crystal, space group, system, theory, IP [eV]
tetragonal BeHgGe₂P₄(100), I-4, from the bulk band edges, ML-DFT-HSE06, 5.46
orthorhombic Bi₆BO₆N₃(011), Cmcm, from the bulk band edges, ML-DFT-HSE06, 5.20